Rough figures, taken from calculations and perturbed at random.

For the oxygen–oxygen complex (O_i–O_i) in monoclinic zirconium(IV) oxide (P21/c), the metastable transition level above valence band (-1/-2) expected from approximate DFT-HSE06 is about 1.30 eV.
With approximate DFT-HSE06, the segregation energy (from the interior of Ge) for Cu as an interstitial at the interface of GaAs on Ge(001) (1.55×10¹⁴ per cm²) (remark: another sort of site lies lower) is about -0.09 eV.
Approximate DFT-r2SCAN predicts the lowest energy found relative to the nearest pair (charge 0, 4.02 Å apart) for the fluorine–scandium complex (F_O–Sc_Hf) in ferroelectric orthorhombic hafnium(IV) oxide to be about 0.1 eV.
Using approximate HSE06 + spin-orbit coupling, we find that the electron barrier from the first layer into the second for a Hg0.25Zn0.3125Cd0.4375Te/MgSe1−xTex (x = 0.9375) heterostructure, (001) orientation, at the in-plane lattice constant of MgSe0.0625Te0.9375 is about 1.11 eV.
The entry for CdS/Hg0.25Mg0.75S on InP(001) records the approximate HSE06 + spin-orbit coupling electron barrier from the first layer into the second as 0.52 eV.
Within the approximate DFT-HSE06 approximation, the transition level below conduction band (0/-1) for a nitrogen substitutional on oxygen in rutile germanium(IV) oxide takes the value 1.35 eV.
In the case of the hafnium–vacancy complex (Hf_Si–V_Si) in alpha-quartz silicon(IV) oxide (P3221) (remark: the host may rearrange around Hf_Si–v_Si(-1); Hf_Si–v_Si(-4) can rearrange into a lower defect; Hf_Si–v_Si(-4) has rearranged away from the named sites; Hf_Si–v_Si(-4) may not be converged; Hf_Si–v_Si can rearrange into a lower defect), the transition level above valence band (-1/-4) from approximate DFT-r2SCAN is 5.25 eV.
Approximate r2SCAN (Ansatz, on VASP's structure) puts the shift of the electron barrier for Se_Si at the a-Co0.50Si0.50/Si contact (plane 2, site 1, 4 Si neighbours, sample 2) at about -0.5 eV.
Applied to the scandium–scandium complex (Sc_Zr–Sc_Zr) in monoclinic zirconium(IV) oxide, approximate DFT-r2SCAN gives the lowest energy found relative to the nearest pair (charge -2, 4.56 Å apart) as about 0.02 eV.
For reference, the approximate DFT-r2SCAN migration barrier (along [0 1 0]) for Cl migration by the vacancy mechanism in Al2O3 (C2/m, θ-phase, on O's site, paired with a vacancy of O, charge +1) (remark: At the highest saddle the closed shell isn't the lowest electronic state) is 4.5 eV.
In the case of La on Ca's site next to Y on Ca's site in CaF2 (Fm-3m) (remark: the host may rearrange around La_Ca–Y_Ca(0)), the binding energy (positive if they attract) (between neutral defects) from approximate DFT-HSE06 is 1.11 eV.
The approximate DFT-r2SCAN data give the valence band offset (Ge less Si0.25Ge0.75) for the interface of Ge on Si0.25Ge0.75(001) (remark: the alloy is an ordered stand-in) as about 0.1 eV.
The electron barrier from the first layer into the second obtained with approximate HSE06 + spin-orbit coupling for In0.9375Ga0.0625P/In0.8125Ga0.1875As0.0625P0.9375 on InP(001) is 0.16 eV.
Approximate DFT-r2SCAN puts the lowest energy found relative to the nearest pair (charge +2, 3.08 Å apart) for the oxygen–zirconium complex (O_N–Zr_Al) in wurtzite aluminium nitride (P63mc) at 0.09 eV.
We report the approximate DFT-HSE06 energy relative to the main interface site (as an interstitial, in the interior of Si0.25Ge0.75) for Cu_i at the Ge/Si0.25Ge0.75(001) heterointerface (1.59×10¹⁴ per cm²) (remark: another sort of site lies lower; the alloy is an ordered stand-in) as -0.03 eV.
The approximate r2SCAN+rVV10 with HSE06 band edges hole barrier from the lower sheet into the upper for the 2D heterostructure WSeTe/MoxW1−xTe2 (x = 0.5) (remark: this method failed a lab check: barrier for holes) is about 0.1 eV.
